Estimates, from a fitted model

# ML-estimated volume per atom [Å³]; ML-estimated bulk modulus [GPa]; ML-estimated Debye temperature Θ_D [kelvin]
Ba₃InN₃ (#176) = 23.9 46 222
Tl₂Ag = 24.1 47 112
MgZr₂O₅ = 12.48 160 575
MgCeHgSe₃ = 26.2 46 195
Na₂MnNiO₄ (#10) = 10.22 120 555
K₂CoFeF₇ = 14.20 60 383
Y2SeO6 (Pmn21) = 12.72 130 459
B₉C₅H₁₈Se = 9.45 14 337
CaGa₄Ge₃H₆O₁₆ = 10.15 90 480
Na5Ag2Sn3Sb5 = 28.6 27 179
MoAsC₄Br₂O₆ = 19.12 12 196
K₂HfSi₂O₇ = 13.90 80 473
As₂H₁₀S₄N₂O = 13.25 12 241
Gd₃Fe = 26.9 42 182
Gd0.02Eu0.98O = 16.98 110 344
Cs₂RuF₆ (#164) = 18.91 20 181
Mg₀.₈₅₇₃Cd₀.₀₉₅₃Fe₀.₀₄Al₀.₀₅₅Ge₀.₉₅₂₅O₃ = 11.22 150 579
Gd₂SiO₄(CN₂) = 12.78 110 412
Ag2In2Se3S0.1O0.9 = 23.4 47 169
Sr₃InPdO₆ (#15) = 14.14 120 393
Cs₂LiYbI₆ = 42.7 14 112
Cs3Sb2N2O6F7 = 18.01 21 178
Ca₂TeO₅ (#12) = 12.82 120 501
Y₂Ti₂₅P₁₂ = 15.58 140 477